Output of a DFT surrogate for possibly hypothetical materials (not first-principles results).

formula, symmetry, theory, predicted band gap E_g [eV]
triclinic C2H8N8O6, P-1, ML-r2SCAN+rVV10, 2.8
monoclinic Cs2RbAg6I9, C2/c, ML-r2SCAN+rVV10, 2.5
Li2CaLa2Rh, P21/m, ML-DFT (r2SCAN), 0.0
BaIr3N, I4mm, ML-DFT (r2SCAN), 0.0
trigonal ScNb5C3, P-31m, ML-DFT (r2SCAN), 0.0
cubic Li2PtAl, F-43m, ML-DFT (r2SCAN), 0.0
orthorhombic TiRu2O7, Pnna, ML-r2SCAN+U+rVV10, 0.4
Pd3Ru2RhSn3, P-62m, ML-DFT (r2SCAN), 0.0